Estimates for ideal, clean interfaces

Formula; Method; Ideal work of separation [J/m²]
hexagonal Ru (10-10) grown on cubic ScAl3 (110); ML-estimated r²SCAN+rVV10; 4.09
orthorhombic TiGe2 (111) grown on face-centered cubic Au (111); ML-estimated r²SCAN+rVV10; 1.87
tetragonal Y2BiO2 (101) grown on face-centered cubic Au (100); ML-estimated r²SCAN+rVV10; 1.4
tetragonal Sn (101) grown on CsCl-type VTc (110); ML-estimated r²SCAN+rVV10; 3.13